Calculated results with some random noise added

1. HfO2 (Pca21), Be atom at an interstitial site with charge +2, polar orthorhombic: approximate r2SCAN migration barrier (along [0 0 1]) 1.04 eV
2. wurtzite GaN, Be interstitial in the +2 charge state: approximate r2SCAN migration energy (within the (0 0 1) plane) 0.63 eV